Neural-network predictions for known or invented materials (not calculations).

When the amorphous MgZrS3/GaN insulator-semiconductor interface is calculated with ML-r2SCAN with hybrid band edges (remark: a learned potential made the glass; this method failed a lab check), the conduction band offset ΔEc (positive if lower in the semiconductor) is 0.8 eV.
We ran ML-r2SCAN+rVV10 on GeTe(100) [Fm-3m]/PbCl2(001) [Pnma] (remark: this method failed a lab check) and found that its work of separation is 0.3 J/m2.
When Ti4TeSe7 (P3m1, No. 156) is calculated with ML-HSE, the estimated bandgap is 0.0 eV.
We ran an ML model of the study of adsorption in HSE06+D4 (starting from r2SCAN's structures) on the (113) face of ReIr3B2 (Fmm2, No. 42) and found that its C* adsorption energy ΔE_ads (hybrid DFT, HSE06+D4) is 1.4 eV.
When the (001) face of GeTeO2 (P-1, No. 2) is calculated with ML-r²SCAN, the E_surf is 0.1 J/m2.
We ran ML-r2SCAN+rVV10 on a-Ga-Al-O (cation ratio Ga:Al = 58:42) (remark: a learned potential made the glass) and found that its elastic modulus (E) is 132 GPa.
When sodium orthoplumbate (Na4PbO4) (Immm, No. 71) is calculated with ML-r2SCAN+rVV10, the formation energy is -1.4 eV per atom.
When K2S(110) [Fm-3m] on top of Ga2O3(0001) [R-3c] is calculated with ML-r2SCAN+rVV10 with HSE06 band edges, the valence band offset ΔEv (positive if lower in the substrate) is 1.9 eV.
When BaBe11As2P6 (I-4m2, No. 119) is calculated with ML-HSE, the estimated bandgap is 1.0 eV.
We ran ML-r2SCAN+rVV10 on 1L ZrSe2 contacted by VSe2 and found that its unrelaxed work of separation W_sep is 0.3 J/m2.
We ran ML-r2SCAN+rVV10 with HSE06 band edges on Ir(111) on a CaF2(110) substrate and found that its n-SBH is 5.2 eV.
When bilayer Sb2SeS2 is calculated with ML-r2SCAN+rVV10 (remark: this method failed a lab check), the work of separation is 0.29 J/m2.
When Y3GaO6 (Cmc2_1, No. 36) is calculated with ML-r2SCAN, quasi-harmonic to first order, the direction-averaged linear expansion coefficient αL(300 K) computed with the r2SCAN functional is 8 ppm/K.
When amorphous titanium aluminum potassium oxide (Ti0.41Al0.31K0.28O1.425) is calculated with ML-r2SCAN with HSE06's shift (remark: a learned potential made the glass; this method failed a lab check), the estimated Tauc optical gap is 4.7 eV.
We ran ML-r2SCAN+rVV10 on K5P3O10 (C2/c, No. 15) and found that its direction-averaged phonon thermal conductivity of the isotopically pure crystal at 300 K from the Boltzmann transport equation with r2SCAN is 0.8 W m⁻¹ K⁻¹.
When Zn_Rb in Rb2Zn2O3 (C2/m, No. 12) (in the growth regime where the defect forms most readily) is calculated with ML-r2SCAN with HSE06 band edges (remark: further charges may be stable), the E_form (EF at midgap) is 1.1 eV.